Neural-network predictions:

ML-DFT-r2SCAN predicts that amorphous 65.3SiO₂–20.7TeO₂–10.4CaO–3.6Al₂O₃ (mol%) (remark: a learned potential made the glass) has a static dielectric constant of 6.71. ML-r2SCAN+rVV10 with HSE06 band edges predicts that Pm-3m RuAl(110) on Pna21 ZnGeN2(010) (remark: this method failed a lab check) has an electron barrier of 1.23 eV.